| Compound | Space group | Case | Method | Remark | Result |
|---|---|---|---|---|---|
| trigonal SnS2(0001)/orthorhombic Sb2Se3(100) interface, fit 2 | - | - | ML-r2SCAN+rVV10 with HSE06 band edges | - | VBM of SnS2 relative to Sb2Se3 -1.67 eV |
| Sb3PTe6 | R3m, rhombohedral | - | ML-r²SCAN | - | predicted energy gap 0.21 eV |
| Ag2BeSnS4 | I-42m, tetragonal | Sn-on-Ag antisite (SnAg) | ML-HSE | further charges may be stable | (+1/0) defect level above the top of the valence band 1.35 eV |
| HfCl2 (hafnium dichloride) | P6_3/mmc, hexagonal | (0001) slab | ML-r2SCAN+D4 | - | ionisation energy 3.93 eV |
| Bi16SbC6N7 | Cmmm | - | ML-r²SCAN | - | ΔHf 0.10 eV per atom |
| amorphous Al24Zr16O44.5N15.6 | - | - | ML-r²SCAN | a learned potential made the glass | static relative permittivity 16.0 |
| Cs4In4TeS7 | R-3m | Cs and In on each other's sites, charge: 0 | ML-r²SCAN | - | antisite pair formation energy (nearby sites) 2.54 eV |
| Y5Ge2Bi2 (100) surface | Cmce, orthorhombic | - | ML-r2SCAN+rVV10 | - | vacuum work function 4.17 eV |
| Y7AmBr24 | R3 | - | ML-r2SCAN+rVV10 | - | elastic shear modulus 6.6 GPa |
| Sr2CuAgP2 | P-6m2, hexagonal | - | ML-HSE | - | predicted energy gap 0.60 eV |
| ordered Cs2BeSn0.5Ge0.5Se4 (001) surface | F222, orthorhombic | - | ML-r2SCAN+rVV10 | - | γ_surf 0.25 J m⁻² |
| ordered ThTa0.5Nb0.5N3 (101) surface | C2, monoclinic | - | ML-r²SCAN | - | ionisation energy 4.62 eV |